# ML estimates for materials that may not exist

With ML-r²SCAN+rVV10 with HSE06 band edges, we obtain for Fm-3m NaF(100) on P63/mmc LiNbO2(0001) a valence offset (film less substrate) of -6.25 eV.